ML-HSE06 hybrid DFT gives Li<sub>4</sub>Ca<sub>4</sub>Sb<sub>3</sub>As (Pm, No. 6) an estimated band gap of 1.3 eV.

ML-GW (G0W0@r²SCAN) predicts that KScSi<sub>2</sub>O<sub>6</sub> (R-3, No. 148) has an estimated band gap of 8.5 eV.

ML-HSE06 hybrid DFT gives HfZr<sub>3</sub>Sc<sub>8</sub>Sb<sub>12</sub> (C2/m, No. 12) an estimated band gap of 0.0 eV.

ML-DD-r²SCANH with spin-orbit coupling gives MgAg4Sn2HgTe3S5 (Cm) an estimated band gap of 1.0 eV.

ML-HSE06 hybrid DFT gives Ca14BiGa3O20 (C2/c) an estimated band gap of 3.3 eV.

ML-HSE06 hybrid DFT gives Hg2CaTe2S (Cc) an estimated band gap of 1.4 eV.

ML-HSE06 hybrid DFT gives C20H12N2O4Pb (P-1) an estimated band gap of 3.1 eV.

ML-HSE06 hybrid DFT predicts that Al<sub>4</sub>Ge<sub>3</sub>N<sub>8</sub> (R3m, No. 160) has an estimated band gap of 2.7 eV.